All results below come from a machine-learned surrogate that estimates what the named method would give; none is a calculation or measurement. Some random noise has been added.

Estimated r2SCAN | Zn(0001) on Ta2C(01-12) (anti-CdI2 structure) with N at 0.13 monolayer coverage trapped beneath the film (remark: not checked against measurements) | relaxed work of adhesion | 1.9 J/m2
The estimated HSE06 data give the complex binding energy (sum of the two neutral formation energies minus that of the neutral pair) for the nearest-neighbour pair of one Hf atom in place of a host Ga atom and the Cl_i defect in zinc-blende GaAs as 1.81 eV.
Within estimated r2SCAN, the relaxed work of adhesion for Pt(001) on C54-type TiSi2(001) with O at a dose of 4.3e14 cm^-2 trapped beneath the film (remark: not checked against measurements) comes to 3.3 J/m².
Note on rock salt-type HfC(001) coated with La(111), with O at an areal density of 7.0 nm^-2 at the boundary (remark: not checked against measurements): relaxed interfacial work of separation with estimated r2SCAN is about 1.51 J/m².
Estimated HSE06 pair binding energy for the 1NN complex of interstitial W with Ba at a site normally held by Si in SiGe (remark: all defects neutral): about 2.5 eV.
Going by estimated HSE06, the pair stabilization energy (energy saved by combining two neutral defects into a neutral complex) for the Cr_Zn substitutional defect and an interstitial Hf atom on neighbouring sites in ZnS should be 1.97 eV.
For Sn(100) deposited over a sheet density of 7.5e14 O atoms per cm² on 4H-type SiC(11-20) (remark: not checked against measurements), the separation energy per unit area (after relaxation, impurity kept on the side that minimizes the energy) expected from estimated r2SCAN is 2.6 J/m².
Using estimated HSE06, we find that the binding energy (separated minus paired, all defects neutral) for ZnO (P63mc) with substitutional S on the O site sitting right next to one Cr atom in an interstitial position is about 0.0 eV.
For Cd(0001) on FeSi-type CoSi(110) with Zr at an areal density of 3.7 nm^-2 where the two meet (remark: not checked against measurements), the estimated r2SCAN interfacial work of separation is 1.5 J/m2.
Modelling ZnTe containing substitutional Bi on the Zn site and a single Sc interstitial as nearest neighbours with estimated HSE06, one finds that the pair binding strength (energy by which the neutral pair lies below its separate neutral constituents) is about 1.13 eV.
For reference, the estimated r2SCAN dopant segregation energy for B on a host lattice site at the boundary between Si(001) and a film of Tl (remark: an idealized interface) is -0.4 eV.
Within the estimated HSE06 approximation, the interstitial trapping energy for interstitial Ru held at a dopant-vacancy complex of composition P2V in germanium (remark: all defects neutral) takes the value about 3.7 eV.
For the interfacial segregation energy (energy at the preferred interface site, taking the semiconductor interior as zero) of Bi occupying one Ge site sitting between the amorphous Ho0.7Si0.3O1.41N0.16 film and the Ge(001) surface (remark: an idealized interface; a learned potential made the glass), estimated r2SCAN yields about -0.7 eV.
